# Approximate values from a learned model for real and hypothetical materials

Calculations on a-La₂O₃-Al₂O₃-SiO₂ (26.5 mol% Al₂O₃ and 23 mol% SiO₂, balance La₂O₃) with ML-r²SCAN (remark: a learned potential made the glass) yield a formation energy of -3.44 eV per atom.

With ML-r²SCAN, we obtain for TaNb₂Pd₈ (#160) a shear modulus μ of 77 GPa.

Calculations on N on O's site in YGaO3 (Pnma) with ML-HSE (remark: further charges may be stable) yield a trap level E_t − E_v (0/-1) of 2.32 eV.

With ML-r²SCAN, we obtain for a Mn₃Pt gate on a-ZrO₂ (remark: a learned potential made the glass; this method failed a lab check) a WF_eff of 4.40 eV.

With ML-r²SCAN, we obtain for the Al(Ir) alloy at 850 K a Gibbs energy of GB segregation of -0.62 eV.

With ML-r²SCAN, we obtain for SrLaInS₄ (#62) an enthalpy of formation of -1.87 eV per atom.

Calculations on the β-Al₁.₅In₀.₂₅Ga₀.₂₅O₃–β-Al₁.₂₅In₀.₂₅Ga₀.₅O₃ heterointerface, strained to β-Al₀.₅In₀.₂₅Ga₁.₂₅O₃ (2̄01) with an ML model of a dielectric-dependent hybrid + SOC (remark: this method failed a lab check) yield a barrier height for holes going from β-Al₁.₅In₀.₂₅Ga₀.₂₅O₃ to β-Al₁.₂₅In₀.₂₅Ga₀.₅O₃ of -0.06 eV.

Calculations on monolayer HfSe2 on IrTe2 with ML-r²SCAN+rVV10 with HSE06 band edges (remark: this method failed a lab check) yield an electron Schottky barrier of 0.30 eV.

With ML-r²SCAN+rVV10 with HSE06 band edges, we obtain for Ca(001) on Zr-ended SrZrO3(010) (orthorhombic perovskite structure) an electron Schottky barrier of 0.33 eV.

Calculations on rhombohedral bismuth telluride (0001) covered by tetragonal lead titanate (210) with ML-r²SCAN+rVV10 (remark: this method failed a lab check) yield an interface separation energy of 0.40 J/m2.

With ML-HSE, we obtain for Ba4V4O11 (C2/c) an estimated bandgap of 1.89 eV.

With ML-r²SCAN, we obtain for In₂SnO₅ (#141) an electron effective mass m* of 0.224 mₑ.

Calculations on NaSr₂MnO₆ (#146) with ML-r²SCAN+U yield an enthalpy of formation of -2.16 eV per atom.

Calculations on AlAs0.75Sb0.25/In0.5625Al0.4375As0.5Sb0.5 on ZnTe(110) with ML-HSE06 + SOC (remark: this method failed a lab check) yield a barrier height for electrons going from AlAs₀.₇₅Sb₀.₂₅ to In₀.₅₆₂₅Al₀.₄₃₇₅As₀.₅Sb₀.₅ of -0.07 eV.

Calculations on the (101) face of MgFeAlSbTe₃ (#123) with ML-r²SCAN yield a surface energy σ of 0.32 J/m2.

Calculations on Ag6SiF12 (R-3) with ML-r²SCAN (remark: without LO-TO splitting) yield a maximum zone-center phonon frequency (no LO-TO splitting) of 699 cm^-1.